Machine-learning estimates for materials that may not exist:

[ML-r²SCAN, quasi-harmonic to first order] Mg2Ti3Zn4O12 (P4122): r2SCAN-calculated average linear thermal expansivity at room temperature = 8 ×10⁻⁶ K⁻¹
[ML-r2SCAN] SrPt6Sb (Fm-3m): estimated band gap = 0.0 eV
[ML-r2SCAN] Pd3ZrMg2 (P4/mmm): E_f = -0.7 eV/atom
[ML-r²SCAN+rVV10] amorphous Hf44Bi23Se22S11 (remark: a learned potential made the glass): Young's modulus = 64 GPa
[ML-HSE06] Zn5In2S8 (P622): estimated band gap = 2.3 eV
[ML-r2SCAN] film of Nb4N5 on 6H-SiC(0001): interface energy = 0.7 J m-2
[ML-r²SCAN+rVV10] CrSb3C8N8H20F24 (P1): modulus of rigidity = 9 GPa
[ML-r²SCAN with HSE06's shift] amorphous Al2O3-CaO-Ta2O5-Nb2O5 (molar ratio 32.8:47.3:9.9:9.9) (remark: a learned potential made the glass; this method failed a lab check): estimated optical band gap E_g from the Tauc plot = 4.8 eV
[ML-r²SCAN on a learned potential's paths] TiSeO4 (Pna21), O diffusing interstitially, ion charge: 2, path: the easiest: migration barrier E_m = 0.7 eV
[ML-r²SCAN+rVV10] molybdenum ditelluride monolayer/Cu3Au(111) interface: rigid work of separation = 0.9 J m-2
[ML-r²SCAN+rVV10] zinc oxide (10-10) [P63mc]/potassium tantalate (110) [Pm-3m] (remark: this method failed a lab check): interface separation energy = 1.1 J m-2
[ML-r²SCAN+rVV10 with HSE06 band edges] P4/mmm MnGa(001) on Pnma CaSnO3(100) (remark: this method failed a lab check): Schottky barrier to the conduction band = 0.3 eV
[ML-r²SCAN+rVV10] bismuth oxybromide monolayer/iridium oxide (110) interface: rigid work of separation = 0.7 J m-2
[ML-HSE06] WBaF6 (R-3m), S atom occupying a F lattice site (S_F) (remark: further charges may be stable): ε(1+/0) − E_v = 1.0 eV
[ML-r²SCAN and r²SCAN+rVV10] Cu10Te4S13 (Cm): static k value = 14
[ML-HSE06] WHfBeO6 (P-31c): estimated band gap = 4.1 eV
[ML-r2SCAN] ordered Hg0.75Mg0.25 (Pm-3m): free-carrier plasma frequency = 8.3 eV
[an ML model of the study of adsorption in HSE06+D4 (starting from r²SCAN's structures)] Cr3Pt12In (P4/mmm), (114) surface: HSE06-D4 E_ad of S = -2.2 eV
[ML-r²SCAN, quasi-harmonic to first order] SnCa4N4 (P-1): r2SCAN-calculated average linear thermal expansivity at room temperature = 9 ×10⁻⁶ K⁻¹
[ML-r²SCAN+rVV10] WSSe monolayer (S side down)/iridium(111) interface: rigid work of separation = 1.2 J m-2
[ML-r2SCAN] Al2ZnMo (I4/mmm), neutral Mo monovacancy (V_Mo), under molybdenum-rich conditions: E_f = 2.5 eV
[ML-r2SCAN] Ta3WNiSi (Cmm2): estimated band gap = 0.0 eV
[ML-r2SCAN] Ba3Mg6Mn3Pd2Pt (P1): estimated band gap = 0.0 eV
[ML-r²SCAN+rVV10] ordered Cs2K2Zn0.25Cd0.75As2 (R-3m): CBM effective mass = 0.3 m_e